Estimated by a model fitted to DFT

{"formula": "2H-WSe2", "sg": "P63/mmc", "case": "In on W's site next to P on Se's site", "xc": "ML-HSE06", "binding energy (positive if they attract) (Fermi level at the conduction band's bottom) [eV]": -0.95}
{"formula": "HZO", "sg": "Pc", "case": "Ga-Fe pair (Ga_Zr–Fe_Zr), ordered alloy structure", "xc": "ML-predicted HSE06", "binding energy (positive if they attract) (between neutral defects) [eV]": 0.4}
{"formula": "InGaZnO4", "sg": "P2/m", "case": "Lu on Ga's site next to P on O's site, an ordered alloy", "xc": "estimated HSE06", "remark": "shallow levels aren't counted", "transition level below conduction band (+1/0) [eV]": 0.9}
{"formula": "bixbyite indium(III) oxide", "case": "diffusion of the Fe_In-V_In complex, 4- charge state", "xc": "ML-predicted r2SCAN", "migration barrier [eV]": 1.87}
{"formula": "ZnTe", "sg": "F-43m", "case": "Sb migration by the interstitial mechanism, zinc-blende, charge 0", "xc": "surrogate r2SCAN", "migration barrier [eV]": 0.6}
{"formula": "MgO", "sg": "Fm-3m", "case": "Nb on Mg's site next to Ti on Mg's site", "xc": "ML-HSE06", "remark": "shallow levels aren't counted", "transition level above valence band (0/-1) [eV]": 6.39}
{"formula": "α-quartz silicon dioxide", "case": "Sb diffusing interstitially, 5+ charge state", "xc": "ML-predicted r2SCAN", "migration barrier [eV]": 1.56}
{"formula": "aluminum nitride", "case": "Nb-As pair (Nb_Al–As_N)", "xc": "estimated HSE06", "remark": "shallow levels aren't counted", "transition level below conduction band (0/-1) [eV]": 0.48}
{"formula": "alpha-Al2O3", "sg": "R-3c", "case": "Be on Al's site next to interstitial O", "xc": "surrogate HSE06", "remark": "shallow levels aren't counted", "transition level above valence band (-1/-3) [eV]": 4.81}
{"formula": "gallium(III) phosphide", "case": "Cr-W pair (Cr_i–W_Ga)", "xc": "estimated HSE06", "remark": "shallow levels aren't counted", "transition level above valence band (+2/+1) [eV]": 0.73}
{"formula": "4H-silicon carbide", "case": "Co-Pt pair (Co_i–Pt_Si)", "xc": "ML-estimated HSE06", "binding energy (positive if they attract) (between neutral defects) [eV]": 2.59}
{"formula": "carbon", "sg": "Fd-3m", "case": "Ni-P pair (Ni_i–P_C)", "xc": "estimated HSE06", "remark": "shallow levels aren't counted", "transition level above valence band (0/-1) [eV]": 4.42}
{"formula": "gallium(III) nitride", "case": "Mg-Hf pair (Mg_Ga–Hf_Ga)", "xc": "surrogate HSE06", "binding energy (positive if they attract) (Hf_Ga(+1) + Mg_Ga(-1) → Hf_Ga–Mg_Ga(0)) [eV]": 0.54}
{"formula": "beta-silicon nitride", "case": "Hf-Br pair (Hf_Si–Br_N)", "xc": "surrogate HSE06", "binding energy (positive if they attract) (Fermi level at mid-gap) [eV]": 0.38}
{"formula": "monoclinic gallium(III) oxide", "case": "Ga-Mo pair (Ga_i–Mo_Ga)", "xc": "estimated HSE06", "remark": "shallow levels aren't counted", "transition level above valence band (+3/+2) [eV]": 3.36}
{"formula": "cubic BAs", "sg": "F-43m", "case": "Be on B's site next to Li on B's site", "xc": "surrogate HSE06", "binding energy (positive if they attract) (Be_B(-1) + Li_B(-2) → Be_B–Li_B(-3)) [eV]": -1.01}
{"formula": "α-quartz germania", "case": "Te diffusing interstitially, 2- charge state", "xc": "ML-predicted r2SCAN", "migration barrier [eV]": 0.83}
{"formula": "hexagonal lanthana", "sg": "P-3m1", "case": "Zn-N pair (Zn_La–N_O)", "xc": "surrogate HSE06", "binding energy (positive if they attract) (N_O(+4) + Zn_La(-1) → N_O–Zn_La(+3)) [eV]": 2.1}
{"formula": "baddeleyite (zirconium dioxide)", "case": "Si-S pair (Si_O–S_O)", "xc": "ML-estimated HSE06", "remark": "shallow levels aren't counted", "transition level above valence band (+8/+6) [eV]": 1}
{"formula": "zinc(II) oxide", "case": "Cl-Cd pair (Cl_O–Cd_Zn)", "xc": "ML-HSE06", "binding energy (positive if they attract) (Fermi level at mid-gap) [eV]": 0.01}
{"formula": "zinc blende SiGe", "case": "vacancy-Na pair (V_Ge–Na_Si), ordered alloy structure", "xc": "surrogate HSE06", "remark": "shallow levels aren't counted", "transition level below conduction band (-2/-3) [eV]": 0.06}
{"formula": "monoclinic hafnia", "case": "Co-Nb pair (Co_i–Nb_Hf)", "xc": "ML-predicted HSE06", "binding energy (positive if they attract) (Nb_Hf(0) + Co_i(+1) → Nb_Hf–Co_i(+1)) [eV]": 0.27}
{"formula": "orthorhombic nickel monosilicide", "case": "diffusion of the Pd_Si-V_Si complex", "xc": "ML-r2SCAN", "migration barrier [eV]": 1.76}
{"formula": "iridium", "case": "He diffusing interstitially", "xc": "estimated r2SCAN", "migration barrier [eV]": 0.44}
{"formula": "cadmium telluride", "case": "H-Be pair (H_i–Be_Cd)", "xc": "surrogate HSE06", "binding energy (positive if they attract) (Be_Cd(0) + H_i(+1) → Be_Cd–H_i(+1)) [eV]": 0.37}
{"formula": "silicon", "case": "Cu diffusing interstitially, 2+ charge state", "xc": "surrogate r2SCAN", "migration barrier [eV]": 0.32}
{"formula": "germanium", "case": "P-Cl pair (P_Ge–Cl_Ge)", "xc": "surrogate HSE06", "remark": "shallow levels aren't counted", "transition level below conduction band (+1/0) [eV]": 0.29}
{"formula": "ZnS", "sg": "F-43m", "case": "As migration by the interstitial mechanism, zinc-blende, charge 0", "xc": "ML-predicted HSE06", "migration barrier [eV]": 0.63}
{"formula": "rhombohedral yttrium oxyfluoride", "case": "Pd diffusing interstitially, 2+ charge state", "xc": "ML-estimated r2SCAN", "migration barrier [eV]": 2.03}
{"formula": "tungstenite (tungsten disulphide)", "sg": "P6_3/mmc", "case": "Se-Ga pair (Se_S–Ga_S)", "xc": "surrogate HSE06", "binding energy (positive if they attract) (Ga_S(0) + Se_S(0) → Ga_S–Se_S(0)) [eV]": 0.14}
{"formula": "rock salt zirconium mononitride", "case": "diffusion of the Bi_Zr-V_Zr complex", "xc": "estimated r2SCAN", "migration barrier [eV]": 4.04}
{"formula": "cubic yttria", "sg": "Ia-3", "case": "Nb-In pair (Nb_Y–In_Y)", "xc": "estimated HSE06", "binding energy (positive if they attract) (In_Y(-1) + Nb_Y(0) → In_Y–Nb_Y(-1)) [eV]": 0.35}